Surrogate-model predictions for known or invented materials (not first-principles results).

[ML-r²SCAN with HSE06 band edges] ZnP2 (P21/c), interstitial B, in the growth that favours it most (remark: further charges may be stable): formation energy ΔEf with the Fermi level at the center of the bandgap = 3.59 eV
[ML-r²SCAN with HSE06 band edges] aluminum chromium oxide (Al₂CrO₆) (P4₂/mnm), oxygen self-interstitial (Oᵢ), in the growth environment that most promotes this defect (remark: further charges may be stable): formation energy ΔEf with the Fermi level at the center of the bandgap = 3.54 eV
[an ML model of the study of a defect (r²SCAN+rVV10, against HSE06's band edges)] Hg₂ZnTe₂S (Cmc2₁), zinc self-interstitial (Znᵢ) (remark: further charges may be stable): energy of formation of the defect with the Fermi energy at the gap centre, in the growth limit that favours it = 1.27 eV
[ML-r²SCAN with HSE06 band edges] La₂O₂Te (I4/mmm), interstitial hydrogen atom (Hᵢ), in the growth environment that most promotes this defect (remark: further charges may be stable): formation energy ΔEf with the Fermi level at the center of the bandgap = 1.47 eV
[ML-r²SCAN with HSE06 band edges] Sr2ZrTiO6 (Fm-3m), Zr on Ti's site, in the growth that favours it most (remark: further charges may be stable): formation energy ΔEf with the Fermi level at the center of the bandgap = 0.14 eV
[ML-r²SCAN with HSE06 band edges] holmium copper sulfide (HoCuS₂) (Pnma), manganese at the holmium position (Mn_Ho), in the growth environment that most promotes this defect (remark: further charges may be stable): formation energy ΔEf with the Fermi level at the center of the bandgap = 0.08 eV
[ML-r²SCAN+rVV10 with HSE06 band edges] ordered ZnTe₀.₅Se₀.₅ (I4̄2d), nitrogen at the tellurium position (N_Te), in the growth environment that most promotes this defect (remark: further charges may be stable): formation energy ΔEf with the Fermi level at the center of the bandgap = 1.62 eV
[ML-r²SCAN with HSE06 band edges] ordered GaAs₀.₅P₀.₅ (P4̄m2), magnesium at the gallium position (Mg_Ga), in the growth environment that most promotes this defect (remark: further charges may be stable): formation energy ΔEf with the Fermi level at the center of the bandgap = 0.27 eV
[an ML model of the study of a defect (r²SCAN+rVV10, against HSE06's band edges)] ordered MgTe₀.₂Se₀.₈ (P3m1), interstitial rhodium atom (Rhᵢ) (remark: further charges may be stable): energy of formation of the defect with the Fermi energy at the gap centre, in the growth limit that favours it = 2.46 eV
[ML-r²SCAN with HSE06 band edges] ordered Hf₀.₂₅Ti₀.₇₅O₂ (I4̄2m), magnesium at the titanium position (Mg_Ti), in the growth environment that most promotes this defect (remark: further charges may be stable): formation energy ΔEf with the Fermi level at the center of the bandgap = 0.72 eV
[ML-r²SCAN+rVV10 with HSE06 band edges] Ag₂CdSiTeSe₃ (Cm), hydrogen at the tellurium position (H_Te), in the growth environment that most promotes this defect (remark: further charges may be stable): formation energy ΔEf with the Fermi level at the center of the bandgap = 1.53 eV
[ML-r²SCAN+rVV10 with HSE06 band edges] ordered Hg₀.₇₅Cd₀.₂₅S (Pmn2₁), lithium at the cadmium position (Li_Cd), in the growth environment that most promotes this defect (remark: further charges may be stable): formation energy ΔEf with the Fermi level at the center of the bandgap = 0.42 eV
[ML-r²SCAN+rVV10 with HSE06 band edges] barium cadmium sulfide (BaCdS₂) (Pnma), sulfur self-interstitial (Sᵢ), in the growth environment that most promotes this defect (remark: further charges may be stable): formation energy ΔEf with the Fermi level at the center of the bandgap = 0.92 eV
[ML-r²SCAN with HSE06 band edges] lithium tantalum niobium oxide (Li₄Ta₃NbO₁₂) (R3), germanium at the lithium position (Ge_Li), in the growth environment that most promotes this defect (remark: further charges may be stable): formation energy ΔEf with the Fermi level at the center of the bandgap = -1.35 eV
[an ML model of the study of a defect (r²SCAN+rVV10, against HSE06's band edges)] MnSi2 (I4122), interstitial Hg (remark: further charges may be stable): energy of formation of the defect with the Fermi energy at the gap centre, in the growth limit that favours it = 5.01 eV
[ML-r²SCAN+rVV10 with HSE06 band edges] zinc indium selenide (Zn₃In₂Se₆) (R3), silver at the zinc position (Ag_Zn), in the growth environment that most promotes this defect (remark: further charges may be stable): formation energy ΔEf with the Fermi level at the center of the bandgap = 0.45 eV
[ML-r²SCAN with HSE06 band edges] lanthanum zinc arsenide (LaZn₃As₃) (P6₃/mmc), carbon at the arsenic position (C_As), in the growth environment that most promotes this defect (remark: further charges may be stable): formation energy ΔEf with the Fermi level at the center of the bandgap = 2.03 eV
[an ML model of the study of a defect (r²SCAN, against HSE06's band edges)] Al₇BN₈ (Cm), interstitial hydrogen atom (Hᵢ) (remark: further charges may be stable): energy of formation of the defect with the Fermi energy at the gap centre, in the growth limit that favours it = 1.27 eV
[ML-r²SCAN+rVV10 with HSE06 band edges] mercury beryllium telluride (Hg₃BeTe₄) (I4̄2m), missing mercury atom (v_Hg), in the growth environment that most promotes this defect (remark: further charges may be stable): formation energy ΔEf with the Fermi level at the center of the bandgap = 0.66 eV
[an ML model of the study of a defect (r²SCAN, against HSE06's band edges)] CdZnGe₂P₄ (I4̄), interstitial hydrogen atom (Hᵢ) (remark: further charges may be stable): energy of formation of the defect with the Fermi energy at the gap centre, in the growth limit that favours it = 1.61 eV
[ML-r²SCAN with HSE06 band edges] AgGeNbO₅ (C2/c), fluorine at the oxygen position (F_O), in the growth environment that most promotes this defect (remark: further charges may be stable): formation energy ΔEf with the Fermi level at the center of the bandgap = 0.51 eV
[ML-r²SCAN with HSE06 band edges] SrAgP (P63/mmc), Pm on Ag's site, in the growth that favours it most (remark: further charges may be stable): formation energy ΔEf with the Fermi level at the center of the bandgap = 2.89 eV
[ML-r²SCAN+rVV10 with HSE06 band edges] potassium cadmium bromide (K₆CdBr₈) (Fm3̄m), bromine-on-potassium antisite (Br_K), in the growth environment that most promotes this defect (remark: further charges may be stable): formation energy ΔEf with the Fermi level at the center of the bandgap = 1.64 eV
[ML-r²SCAN with HSE06 band edges] Li₇La₇LuHO₁₆ (P2₁/c), lanthanum self-interstitial (Laᵢ), in the growth environment that most promotes this defect (remark: further charges may be stable): formation energy ΔEf with the Fermi level at the center of the bandgap = 2.97 eV
[ML-r²SCAN+rVV10 with HSE06 band edges] C₁₀H₁₇NO (P1̄), carbon self-interstitial (Cᵢ), in the growth environment that most promotes this defect (remark: further charges may be stable): formation energy ΔEf with the Fermi level at the center of the bandgap = 3.16 eV
[an ML model of the study of a defect (r²SCAN+rVV10, against HSE06's band edges, with one trapped carrier's self-interaction removed)] ordered MgTe₀.₂₅Se₀.₇₅ (I4̄2m), lithium at the magnesium position (Li_Mg) (remark: further charges may be stable): energy of formation of the defect with the Fermi energy at the gap centre, in the growth limit that favours it = 0.55 eV
[an ML model of the study of a defect (r²SCAN+rVV10, against HSE06's band edges)] sodium thallium protactinium chloride (NaTlPaCl₆) (P3̄1c), interstitial hydrogen atom (Hᵢ) (remark: further charges may be stable): energy of formation of the defect with the Fermi energy at the gap centre, in the growth limit that favours it = 1.68 eV
[ML-r²SCAN with HSE06 band edges] lithium zinc tin sulfide (Li₂ZnSnS₄) (I4̄2m), missing zinc atom (v_Zn), in the growth environment that most promotes this defect (remark: further charges may be stable): formation energy ΔEf with the Fermi level at the center of the bandgap = 1.98 eV
[ML-r²SCAN with HSE06 band edges] K2SrP4O12 (I-4), Te on Sr's site, in the growth that favours it most (remark: further charges may be stable): formation energy ΔEf with the Fermi level at the center of the bandgap = 1.56 eV
[ML-r²SCAN with HSE06 band edges] AgZn3InSe5 (P1), Se vacancy, in the growth that favours it most (remark: further charges may be stable): formation energy ΔEf with the Fermi level at the center of the bandgap = 1.94 eV
[ML-r²SCAN+rVV10 with HSE06 band edges] thallium gadolinium selenide (TlGdSe₂) (P6₃/mmc), selenium self-interstitial (Seᵢ), in the growth environment that most promotes this defect (remark: further charges may be stable): formation energy ΔEf with the Fermi level at the center of the bandgap = 1.21 eV
[ML-r²SCAN+rVV10 with HSE06 band edges] HgCd₂SeS₂ (Cmc2₁), nitrogen at the sulfur position (N_S), in the growth environment that most promotes this defect (remark: further charges may be stable): formation energy ΔEf with the Fermi level at the center of the bandgap = 3.96 eV